Learned estimates of DFT results for known or invented materials

ML-r²SCAN run on Ni2CuZnN [P4/mmm, No. 123] finished: intensity reflection coefficient at 450 nm = 38.6 %
ML-r2SCAN+rVV10 run on Co2FeSi(110)/K2S(111) interface finished: interface dipole potential step ΔV = 2.45 eV
ML-r²SCAN run on Y6Ni2Ga [Immm, No. 71] finished: lowest unscreened intraband plasma energy over electric-field directions = 1.49 eV
ML-r2SCAN+rVV10 run on Ge6Te7Se7 [Cc, No. 9] finished: DOS effective mass md* of the conduction band = 1.57 mₑ
ML-r²SCAN run on ZrCoIr4Zn2 [P4/mmm, No. 123] finished: crystal density = 15.3 g/cm3
ML-r2SCAN+U run on CaCrCo4As6O22 [C2] finished: separation of the two highest valence bands in the VBM spin channel = 0.046 eV
ML-r2SCAN+rVV10 run on Fm-3m SrO(100) on P31c Si3N4(10-10) finished: shortest film–substrate distance = 1.62 angstrom
ML-r²SCAN run on Sr2ZnP2 [P2_13, No. 198] finished: intensity of the strongest IR band = 842 km/mol